Machine-learning estimates, not calculations

1. α-quartz SiO2, first-neighbour pair formed by Sn at a site normally held by Si and the Lu_Si substitutional defect: ML-predicted HSE06 charge-conserving binding energy for Lu_Si(0) + Sn_Si(0) → Lu_Si–Sn_Si(0) 0.21 eV
2. 4H-SiC (space group P63mc), nearest-neighbor pair of Sc in place of one Si atom and a Ni_Si substitution: ML-predicted HSE06 binding energy (positive if they attract) (between neutral defects) 0.51 eV